Read every value below as a machine-learned estimate of what the stated method would give, not as a calculation or measurement. Some random noise has been added.

The ML-HSE06 result for the neutral complex binding energy of a single Ca atom replacing Si and As on the O sublattice on neighbouring sites in SiO2 (P3221) is 5.4 eV.
Method: ML-HSE06; property: defect-pair binding energy (all species neutral, positive for attraction); structure: the 1NN complex of an extra Ta atom between lattice sites with an interstitial Zr atom in zinc-blende ZnTe; value: 1.0 eV.
Based on ML-HSE06, the neutral-pair binding energy for a pair of adjacent defects in cuprite Cu2O comprising a single F interstitial and the Y-on-Cu substitution is estimated at 3.0 eV.
For the V_Cd defect next to an extra B atom between lattice sites in zinc-blende CdTe, ML-HSE06 gives the binding energy (energy released when two neutral defects form a neutral pair) as 3.4 eV.
Modelling the F_i defect with substitutional Sb on the O site as its nearest neighbour in bixbyite Y2O3 with ML-HSE06, one finds that the defect binding energy (pair and separate parts all uncharged, positive means bound) is about 1.1 eV.
The predicted pair dissociation energy (energy needed to split the neutral pair into isolated neutral defects) for the nearest-neighbour pair of Sc at an interstitial site and N at an interstitial site in polar orthorhombic HfO2, using ML-HSE06, is about 4.4 eV.
When a complex of the Na-on-Zn substitution and the V_O defect at nearest-neighbour separation in InGaZnO4 (P2/m) is treated with ML-HSE06, the neutral complex binding energy is 2.3 eV.
For the Na_i defect with Li at a site normally held by Zn as its nearest neighbour in wurtzite ZnO (remark: all defects neutral), the pair binding energy expected from ML-HSE06 is 3.3 eV.
ML-HSE06 puts the binding energy for Si2N2O (Cmc21) containing an extra Ni atom between lattice sites and interstitial Cr as nearest neighbours (remark: all defects neutral) at 1.9 eV.
Evaluating the pair binding energy (neutral charge states, negative if unbound) for the Zr-on-Sn substitution next to one Co atom in place of a host Sn atom in litharge-type SnO with ML-HSE06 gives 0.4 eV.
